Surrogate-model predictions for possibly hypothetical materials (not calculations)

Task: estimate the ML-BEEF-vdW, on RPBE's structures result for the (110) facet of Au3Ga (No. 225).
Answer: ΔE_OH* (BEEF-vdW) 0.20 eV

Task: estimate the ML-BEEF-vdW, on RPBE's structures result for the (010) facet of CoBeB (No. 33).
Answer: energy of adsorption Ead of hydrogen at the BEEF-vdW level -0.49 eV

Q: What does ML-RPBE give for the (0001) facet of Ni3P2Al (No. 191)?
A: The Ead of H using RPBE is -0.28 eV.

Q: What does ML-RPBE give for the (001) facet of LaAgPd5ThS8 (No. 47)?
A: The Ead of H using RPBE is 0.07 eV.